These calculated values have been blurred a little, so none is exact.

The n-SBH that approximate r²SCAN+rVV10 with HSE06 band edges assigns to a cubic ZrRh3(100) contact on cubic BaZrO3(100) (remark: this method failed a lab check: a barrier's change between two metals on one substrate) is about -0.01 eV.
Approximate r²SCAN with HSE06 band edges puts the n-SBH for the interface between TaSn2 and 4H-SiC(000-1) (remark: this method failed its lab check) at about 2.07 eV.
Method: approximate r²SCAN with HSE06 band edges; property: n-SBH; structure: NiSi on Si(001), with segregated C (remark: this method failed its lab check); value: about 0.6 eV.
Based on approximate r²SCAN with HSE06 band edges, the n-SBH for the interface between HfRh3 and AlGaN2(0001) (remark: this method failed its lab check) is estimated at 1.94 eV.
The table lists the approximate r²SCAN with HSE06 band edges n-SBH for the interface between ReSi and SiGe(110) as 0.6 eV.
The predicted n-SBH for a tetragonal TiH2(101) contact on orthorhombic Ba2PdF6(111) (remark: this method failed a lab check: a barrier's change between two metals on one substrate), using approximate r²SCAN+rVV10 with HSE06 band edges, is about 1.46 eV.
[approximate r²SCAN+rVV10 with HSE06 band edges] The n-SBH for Pm-3m YAg(100) on I41/amd In2S3(001) (remark: this method failed a lab check: a barrier's change between two metals on one substrate) is about 0.05 eV.
Here the n-SBH for the interface between Ti3Pd5 and diamond(001) (remark: this method failed its lab check) is given by approximate r²SCAN with HSE06 band edges as about 3.18 eV.
Applied to Zn(0001) in contact with Li2O(111) (antifluorite type), approximate r²SCAN+rVV10 with HSE06 band edges gives the n-SBH as 3.59 eV.
The approximate r²SCAN with HSE06 band edges data give the n-SBH for Mo3Ga on Ge(001) (remark: this method failed its lab check) as about 0.54 eV.
If you need the n-SBH for P-6m2 TaN(10-11) on Pnma GeS(100) (remark: this method failed a lab check: a barrier's change between two metals on one substrate), approximate r²SCAN+rVV10 with HSE06 band edges gives 0.20 eV.
With approximate r²SCAN+rVV10 with HSE06 band edges, the n-SBH for I4/m Ti5Te4(100) on Cm ScAl3N4(010) [wurtzite (11-20)] (remark: this method failed a lab check: a barrier's change between two metals on one substrate) is about 2.37 eV.
Next is Pm-3m Pd3Sn(110) on R-3c AlF3(10-14) (remark: this method failed a lab check: a barrier's change between two metals on one substrate), where approximate r²SCAN+rVV10 with HSE06 band edges puts the n-SBH at 2.9 eV.
In this work, the n-SBH for Fm-3m CoSi2(111) on Fm-3m MgSe(100) (remark: this method failed a lab check: a barrier's change between two metals on one substrate) at the approximate r²SCAN+rVV10 with HSE06 band edges level is 1.04 eV.
According to approximate r²SCAN with hybrid band edges, the conduction band offset (insulator minus the semiconductor) for a-Sc0.6Si0.4O1.03N0.44 in contact with Si (remark: a learned potential made the glass; this method failed its lab check) equals 1.9 eV.
Density functional theory with approximate r²SCAN with HSE06 band edges puts the n-SBH for the interface between Nb2Se3 and GaN(0001) (remark: this method failed its lab check) at 0.31 eV.
System: a cubic NiSi2(110) contact on cubic LaAlO3(110) (remark: this method failed a lab check: a barrier's change between two metals on one substrate); functional: approximate r²SCAN+rVV10 with HSE06 band edges; n-SBH: about 1.4 eV.
Method: approximate r²SCAN with HSE06 band edges; property: n-SBH; structure: the interface between HfSi2 and AlGaAs2(001) (remark: this method failed a lab check: a barrier's change between two contacts on one III–V crystal; this method failed a lab check: a barrier's change between two nitrides or other such compounds on Si or Ge); value: about 1.2 eV.
